Estimates for ideal, clean interfaces

tetragonal Ta3B2(111)/orthorhombic PdGe(101) junction by ML-predicted r2SCAN+rVV10 -> separation work 3.49 J/m^2